Properties predicted by machine learning for materials that may not exist (not first-principles results).

Ag3SrAs2 [C2/m]
functional: ML-r²SCAN+rVV10
optical reflectivity R at 550 nm: 42 %

RbCs2SbBr6 [P21/c]
functional: ML-r²SCAN+rVV10 shifted to the HSE06 gap
birefringence Δn at 589 nm: 0.010

ZnGeSi2O6 [C2/c], T/K = 300
functional: ML-r²SCAN+U
median group velocity of heat-carrying phonons: 2.6 km s⁻¹

calcium pyroniobate [P-1]
functional: ML-r2SCAN
estimated direct-gap volume deformation potential a_V: -0.5 eV

RaB2O4 [C2/m]
functional: ML-r²SCAN+rVV10
tensile modulus: 57 GPa

barium monosilicide [Cmcm], neutral Si monovacancy (V_Si), Si-rich
functional: ML-r2SCAN
E_f (unrelaxed): 1.9 eV

GaTlSe3 [P21/c], (001) surface, from the bulk band edges
functional: ML-HSE06
electron affinity χ: 3.7 eV

Ni2VHf5YN7O5 [P21/m]
functional: ML-r2SCAN
polaron effective mass m*_p (electron): 2.7 m_e

Cu2Ni3Co [P-3m1]
functional: ML-r2SCAN
maximum local magnetic moment: 2.0 μ_B

GaYTe3 [Ama2], neutral Y monovacancy (V_Y), Y-rich
functional: ML-r²SCAN+rVV10
ΔM_net: 0.8 μ_B

Mn4TaHf [F-43m]
functional: ML-r2SCAN
transport spin polarization P_t: 8 %

Cd4MgTe5 [I-4], In substitutional on Cd (In_Cd)
functional: ML-r²SCAN+rVV10 with HSE06 band edges
remark: further charges may be stable
(0/+) donor level below the conduction band: 0.1 eV

Ni3VSr12Ba4 [Cmce]
functional: ML-r²SCAN+rVV10
VLT (10 nm film): 46 %

In7CrSe7S [P-1]
functional: ML-r²SCAN shifted to the HSE06 gap
direct-transition absorption onset at α = 10 × 10⁴ cm⁻¹: 2.0 eV

NiPdCu6 [P4/mmm]
functional: ML-r2SCAN
B/G ratio: 3.2

Al4WO11C3 [C2/c]
functional: ML-r²SCAN with spin–orbit coupling
magnitude of the valence-band spin splitting: 0.0 meV